Estimates for ideal, clean interfaces

1. V₅Si₃ (101) grown on Ni₃Se₂ (112̄0): ML-estimated r2SCAN+rVV10 work of separation 4.24 J/m2
2. CuZn(110) on LiAlO2(100) (γ-LiAlO2 structure): ML-estimated r2SCAN+rVV10 (remark: this method failed a lab check: a work of adhesion's change between two substrates) work of separation 0.52 J/m2
3. Nb (110) grown on Ca₃WO₆ (010): ML-estimated r2SCAN+rVV10 (remark: this method failed a lab check: work of separation) work of separation 2.28 J/m2
4. ScB₂ (101̄1) grown on ZrB₁₂ (111): ML-estimated r2SCAN+rVV10 work of separation 4.28 J/m2
5. MoB (001) grown on Lu (101̄1): ML-estimated r2SCAN+rVV10 work of separation 3.81 J/m2
6. R3m Sb2TeSe2(0001) on Fddd RuGa2(001): ML-estimated r2SCAN+rVV10 work of separation 0.97 J/m2
7. ZrPtGe (100) grown on Co₂FeAl (100): ML-estimated r2SCAN+rVV10 work of separation 4.28 J/m2
8. YbSi₂ (101̄1) grown on SrNbO₃ (100): ML-estimated r2SCAN+rVV10 work of separation 1.77 J/m2